Estimates, from a fitted model

# ML-estimated T_m [K]; ML-estimated Debye temperature [K]
Si₂S, 1289 408
MnAl₂, 1425 527
HfBr4 (space group P2/c), 693 116
RhPSe, 1684 432
CePt₃, 1938 225
Cs3Y2F9, 1105 216